Predictions of a model fitted to DFT.

Compound  Symmetry  Theory  Isochoric specific heat capacity (298 K) [J/g·K]
ZnGeSbAs  Cc  ML-r²SCAN+rVV10  0.281
CsSb₆I₃  R3̄c  ML-r²SCAN+rVV10  0.196
Fe2MgGeO6  R-3  ML-DFT (r2SCAN)  0.605
FeRhO₃  R3̄  ML-r²SCAN+U  0.451
BaRh₂Ge₂  I4/mmm  ML-DFT (r2SCAN)  0.240
Zr₃Ni₃Bi₄  P2₁/m  ML-DFT (r2SCAN)  0.187
Na2(OH)3At  P21/m  ML-r²SCAN+rVV10  0.497
CrBiF₆  R3̄  ML-r²SCAN+U  0.448
NaCrF₄  P2₁/c  ML-r²SCAN+U  0.816
K5Rb5Zn4O9  P-1  ML-DFT (r2SCAN)  0.500
Heusler GdAg₂In  -  ML-DFT (r2SCAN)  0.202
CaBi₂Se₄  R3̄m  ML-r²SCAN+rVV10  0.219
AgMgPO₄  I4̄  ML-DFT (r2SCAN)  0.534
PbMgCo(PO₄)₂  P1̄  ML-r²SCAN+U  0.456
MnH₂P₂O₇ (manganese dihydrogen diphosphate)  C2/c  ML-r²SCAN+U  0.725
Gd₃ZnN  Cmcm  ML-DFT (r2SCAN)  0.213
TiPSe  P2₁/c  ML-DFT (r2SCAN)  0.426
Ca₄Cd₄SnTe₂O₇  I4̄2d  ML-DFT (r2SCAN)  0.360
In₂Al  Fd3̄m  ML-DFT (r2SCAN)  0.283
K2P2S6  Immm  ML-r²SCAN+rVV10  0.644
Mg₄SbPTe  P2₁  ML-DFT (r2SCAN)  0.425
Ba₂TeO  R3̄m  ML-r²SCAN+rVV10  0.230
Ta20Cr5Se16S24  P63/mmc  ML-DFT (r2SCAN)  0.246
Ba₁₂Be₁₇O₂₉  F4̄3m  ML-DFT (r2SCAN)  0.441
Nb₃Pt  Pm3̄n  ML-DFT (r2SCAN)  0.200
C₆O  P3̄1c  ML-DFT (r2SCAN)  0.809
GeTi2Se6  R3  ML-r²SCAN+rVV10  0.327
K₄PbAs₂S₈  Ibam  ML-r²SCAN+rVV10  0.452
C8H4CuN4NiS4  P42/mmc  ML-r²SCAN+rVV10  0.720
Cs₆Hf₃Ge₂BrCl₂₁  Pmc2₁  ML-r²SCAN+rVV10  0.338
Li₃BiTe₃  R3̄  ML-r²SCAN+rVV10  0.264
Bi₂₃CuAl₈O₄₈  P1  ML-DFT (r2SCAN)  0.276